Estimates only: a machine-learned model predicted what each named method would give, and no value below is a calculation or measurement. Some random noise has been added.

Entry for W(110)/tetragonal zirconia-type ZrO2(101) with a sheet density of 5.9e14 O atoms per cm² between film and substrate (remark: not checked against measurements): surrogate r2SCAN relaxed film-substrate work of separation = 1.07 J/m².
Based on surrogate r2SCAN+rVV10, the relaxed separation energy per unit area for NiAl(110) bonded to orthorhombic perovskite-type LaScO3(100) with an amount of H equivalent to 0.56 ML in between (remark: this method failed a lab check: a work of adhesion's change between two substrates) is estimated at 1.49 J/m2.
With the surrogate HSE06 functional, the pair binding energy for one H atom in place of a host Te atom paired with substitutional O on the Te site at nearest-neighbour distance in zinc-blende CdTe (remark: all defects neutral) works out to 0.21 eV.
According to surrogate HSE06, the neutral binding energy (referenced to the two isolated neutral defects, positive if pairing is favoured) for a pair of adjacent defects in monolayer WS2 comprising C at a site normally held by S and a single Hf atom replacing W equals about 0.5 eV.
The surrogate r2SCAN functional places the film-substrate work of separation (including relaxation, with the impurity remaining on the surface where it is more stable) for the TiN(001)/TaSi2(10-11) (C40 structure) interface with a sheet density of 1.2e15 Cl atoms per cm² (remark: not checked against measurements) at 0.8 J/m².
Q: What is the surrogate HSE06 pairing energy (isolated neutral defects minus neutral pair, positive if bound) for W on a host lattice site immediately neighbouring a single Fe interstitial in silicon? A: 2.3 eV.
The defect-pair binding energy (all species neutral, positive for attraction) obtained with surrogate HSE06 for substitutional As on the Si site directly beside the N_Ge substitutional defect in SiGe, ordered as zinc blende (the real alloy is random) is 1.9 eV.
Based on surrogate HSE06, the pairing energy (isolated neutral defects minus neutral pair, positive if bound) for a pair of adjacent defects in monolayer MoSe2 comprising Pd on the Mo sublattice and a single Se vacancy is estimated at 2.5 eV.
The surrogate HSE06 value of the binding energy (neutral pair relative to its separate neutral parts, positive if bound) for the Mo_Zn substitutional defect next to the Se monovacancy in ZnSe (F-43m) is about 1.0 eV.
For the nearest-neighbour pair of the Ru-on-Te substitution and the Li adatom in monolayer MoTe2 (remark: all defects neutral), the pair binding energy at the surrogate HSE06 level of theory is 1.36 eV.
The pair binding energy that surrogate HSE06 assigns to F at a site normally held by Se directly beside a single Mo vacancy in monolayer MoSe2 (remark: all defects neutral) is 2.4 eV.
Modelling an extra B atom between lattice sites where Hf3Si2 (U3Si2 type) meets Si(111) (remark: an idealized interface) with surrogate r2SCAN, one finds that the solute segregation energy (energy with the dopant at its preferred interface site less that with it in the semiconductor) is -4.0 eV.
[surrogate HSE06] The pair binding energy for the Hf_Ge substitutional defect directly beside F at an interstitial site in SiGe, ordered as zinc blende (the real alloy is random) (remark: all defects neutral) is 1.79 eV.
The complex binding energy (sum of the two neutral formation energies minus that of the neutral pair) for the first-neighbour pair formed by one Pd atom in place of a host Ge atom and a single W interstitial in SiGe (F-43m), according to surrogate HSE06, is 2.0 eV.
The surrogate HSE06 result for the defect binding energy (pair and separate parts all uncharged, positive means bound) of Ge at a site normally held by Sn adjacent to the Mn interstitial in litharge-type SnO is -0.66 eV.
Q: What is the surrogate HSE06 neutral-pair binding energy (positive when the pair is more stable than its separate neutral parts) for one Al atom in an interstitial position directly beside interstitial Ti in rhombohedral LaAlO3? A: 1.5 eV.
Applied to a vacancy on the O sublattice directly beside the F-on-O substitution in tetragonal SrTiO3, surrogate HSE06 gives the pair dissociation energy (energy needed to split the neutral pair into isolated neutral defects) as 0.2 eV.
